## β-Ga1.25Al0.75O3/β-Al1.25In0.25Ga0.5O3 interface, (−201) orientation, at the in-plane lattice constant of β-Al0.5Ga1.5O3
an ML model of a dielectric-dependent hybrid + SOC results
remark: this method failed a lab check
conduction band step from the first layer to the second layer: 0.17 eV

## CaSnO3/Pb0.5Ba0.5TiO3 interface, (001) orientation, at the in-plane lattice constant of PbSnO3
an ML model of a dielectric-dependent hybrid + SOC results
remark: this method failed a lab check
conduction band step from the first layer to the second layer: -0.49 eV

## Ag0.5K0.5NbO3/NaSbO3 interface, (001) orientation, at the in-plane lattice constant of LSAT
an ML model of a dielectric-dependent hybrid + SOC results
remark: this method failed a lab check
conduction band step from the first layer to the second layer: -0.29 eV

## SrZrO3/CaHfO3 interface, (001) orientation, at the in-plane lattice constant of LSAT
an ML model of a dielectric-dependent hybrid + SOC results
remark: this method failed a lab check
conduction band step from the first layer to the second layer: 0.92 eV